Neural-network predictions (not calculations).

1. Zr6Sn2C (P21/c): ML-r²SCAN daylight through a 10 nm film 28 %
2. Y3ScO4 (Cmmm): ML-r²SCAN daylight through a 10 nm film 66 %
3. PdAgZnIn (F-43m): ML-r²SCAN daylight through a 10 nm film 62 %
4. MgGeZnMn (Pmna): ML-r²SCAN daylight through a 10 nm film 18 %
5. V2W3C2 (Ima2): ML-r²SCAN daylight through a 10 nm film 17 %
6. Sc4Ru2PdGa (R-3m): ML-r²SCAN daylight through a 10 nm film 36 %
7. Rh2ZnTi2 (I4/mmm): ML-r²SCAN daylight through a 10 nm film 22 %
8. Co8CuGe2 (Immm): ML-r²SCAN daylight through a 10 nm film 24 %
9. TaHfC (P3m1): ML-r²SCAN daylight through a 10 nm film 29 %
10. Ca2Y4V3Ru4W5 (Pmm2): ML-r²SCAN daylight through a 10 nm film 19 %
11. La2CaMg (P4/mmm): ML-r²SCAN daylight through a 10 nm film 33 %
12. Ca2CuGa2 (C2/m): ML-r²SCAN daylight through a 10 nm film 32 %
13. Ca3Cu8 (C2/m): ML-r²SCAN daylight through a 10 nm film 41 %
14. Bi2Al2Te5 (P-3m1): ML-r²SCAN daylight through a 10 nm film 17 %
15. Zr2As2TeS (Pmmm): ML-r²SCAN daylight through a 10 nm film 28 %
16. Ag12GeAl3 (P4/mmm): ML-r²SCAN daylight through a 10 nm film 38 %
17. Sr2MgRh2 (C2/m): ML-r²SCAN daylight through a 10 nm film 29 %
18. MgHfInB3 (R-3m): ML-r²SCAN daylight through a 10 nm film 26 %
19. Zr10Hf6N (P-31m): ML-r²SCAN daylight through a 10 nm film 20 %
20. S4Sr3In4 (Immm): ML-r²SCAN daylight through a 10 nm film 52 %
21. Sr2Pd4NbSn3 (Cmcm): ML-r²SCAN daylight through a 10 nm film 30 %
22. Fe6Si2C (P4/mmm): ML-r²SCAN daylight through a 10 nm film 22 %
23. Rh4Zn3Sn (R-3m): ML-r²SCAN daylight through a 10 nm film 25 %
24. CaMg5Rh2 (Immm): ML-r²SCAN daylight through a 10 nm film 34 %